Q: What does ML-DFT-r2SCAN give for Ca3GaPt2 (space group P4/mmm, no. 123)?
A: The bulk modulus K is 61 GPa.

Task: estimate the ML-DFT-r2SCAN result for the (001) surface of InCs2Te4 (space group P2/m).
Answer: adsorption energy E_ads of O at the r2SCAN level 1.5 eV

Q: What does ML-r2SCAN+rVV10 give for bilayer Nb2Te3 (remark: this method failed a lab check)?
A: The ideal work of separation is 0.37 J/m².

Task: estimate the ML-DFT-r2SCAN result for Ba3SmLu4In2 (space group P4/mbm, no. 127).
Answer: intrinsic resistivity at 300 K 129 uOhm cm

Q: What does ML-DFT-r2SCAN give for a BaRu3Si2(11-21) slab (space group P6/mmm, no. 191)?
A: The E_surf is 1.4 J/m².

Q: What does ML-DFT-r2SCAN give for LiAlW2Si3N8 (space group Pmma, no. 51)?
A: The effective mass of electrons is 0.7 m₀.

Q: What does ML-r2SCAN+rVV10 give for LaTaCo (space group P4/nmm, no. 129)?
A: The formation energy per atom is 0.0 eV atom⁻¹.

Task: estimate the ML-DFT-r2SCAN result for the Ca3Sn–a-Al2O3 interface (remark: a learned potential made the glass; this method failed a lab check).
Answer: effective metal work function 3.2 eV

Task: estimate the ML-DFT-r2SCAN result for Sr2SnSe2S2 (space group C2/m).
Answer: total (electronic + ionic) dielectric constant 17

Q: What does ML-DFT-r2SCAN give for a ZrH/InAs(001) Schottky contact?
A: The interfacial energy is -0.6 J/m².

Task: estimate the ML-r2SCAN+rVV10 result for a BaScIn2(2 1 0) slab (space group P21/c, no. 14).
Answer: E_surf 0.8 J/m²

Q: What does ML-DFT-r2SCAN give for the (110) surface of Ti2B (space group I4/m)?
A: The work function is 3.2 eV.

Q: What does ML-r2SCAN with HSE06 band edges give for VRh3 on AlN(10-10) (remark: this method failed a lab check)?
A: The Ec − EF at the interface is 3.0 eV.

Task: estimate the ML-r2SCAN+rVV10 with HSE06 band edges result for a film of Co(0001) on rhombohedral trifluoride-type AlF3(01−12).
Answer: Ec − EF at the interface 2.3 eV

Task: estimate the ML model of a dielectric-dependent hybrid + SOC result for KTaO3/LaScO3, strained to GdScO3 (001) (remark: this method failed a lab check).
Answer: valence band discontinuity ΔEv (positive if higher in KTaO3) -0.2 eV

Task: estimate the ML-DFT-HSE06 result for Np3O8 (space group Pmma).
Answer: estimated Eg 2.4 eV

Task: estimate the ML-RPBE result for the (011) surface of Al3Cu4Sn4 (space group Immm).
Answer: adsorption energy of atomic nitrogen at the GGA-RPBE level 0.0 eV

Q: What does ML-DFT-r2SCAN give for Cu2NiGeO5 (space group C2/m, no. 12)?
A: The formation energy per atom is -1.2 eV atom⁻¹.

Q: What does ML-DFT-r2SCAN give for InFeO3 (space group Pnma, no. 62)?
A: The average lattice thermal conductivity κL at room temperature without isotope scattering (Boltzmann transport equation, r2SCAN) is 4 W m-1 K-1.

Q: What does ML-r2SCAN+rVV10 give for the (111) surface of RaInP (space group Pnma)?
A: The work function is 2.7 eV.

Task: estimate the ML-r2SCAN, from the Fermi surface result for SbNi7 (space group I4/mmm).
Answer: ⟨ωp⟩ 3.7 eV

Task: estimate the ML-DFT-r2SCAN result for ZrGe2O6 (space group C2, no. 5).
Answer: ion-clamped dielectric constant 2.9

Task: estimate the ML-DFT-r2SCAN result for Ce2AlSe4 (space group R3m, no. 160).
Answer: shear modulus 18 GPa

Task: estimate the ML-DFT-r2SCAN result for Fe2RuW (space group F-43m, no. 216).
Answer: bulk modulus K 239 GPa

Q: What does ML-DFT-r2SCAN give for Gd2MoO6 (space group C2/c) (at 300 K)?
A: The kL (no isotope scattering) is 2.6 W m-1 K-1.

Q: What does ML-DFT-r2SCAN give for neutral Vac_Ge in RuGe (space group P213, no. 198) (under germanium-rich conditions)?
A: The E_f is 2.4 eV.

Task: estimate the ML-DFT-r2SCAN result for the AlAu–a-Al2O3 interface (remark: a learned potential made the glass).
Answer: rigid work of separation 1.6 J/m²

Q: What does ML-r2SCAN+rVV10 with HSE06 band edges give for P63/mmc Sr(0001) on P4/nmm LaCuOSe(101) (remark: this method failed a lab check)?
A: The Ec − EF at the interface is 0.7 eV.

Q: What does ML-r2SCAN+U give for Ti5Sn2O12 (space group P21/m, no. 11)?
A: The effective hole mass is 2.6 m₀.

Task: estimate the ML-r2SCAN on a learned potential's paths result for diffusion of interstitial As in BiTh2As2 (space group I4/mmm, no. 139) (path: the easiest).
Answer: barrier height for migration 0.6 eV

Q: What does ML-r2SCAN+rVV10 give for TaSeCl (space group P21/m, no. 11)?
A: The Drude plasma energy ħΩ_p is 2.0 eV.

Q: What does ML-r2SCAN+rVV10 give for Ba2PtCu (space group Amm2, no. 38)?
A: The estimated Eg is 0.0 eV.